Surrogate-model predictions

Formula & Method & Remark & Work of interfacial separation [J m⁻²] \\
\hline
Fm-3m BaO(100) on Pa-3 FeS2(100) & ML-predicted r2SCAN+rVV10 & - & 0.6 \\
Fm$\bar{3}$m Cu (111) on top of Fm$\bar{3}$m KI (110) & ML-predicted r2SCAN+rVV10 & this method failed a lab check: work of separation & 0.4 \\
P$\bar{3}$m1 NiTe$_{2}$ (0001) on top of P6$_{3}$mc ZnS (0001)A & ML-predicted r2SCAN+rVV10 & this method failed a lab check: work of separation & 0.3 \\
Pmmn Cu$_{3}$Al (001) on top of Pm$\bar{3}$m HfRu (100) & ML-predicted r2SCAN+rVV10 & - & 4 \\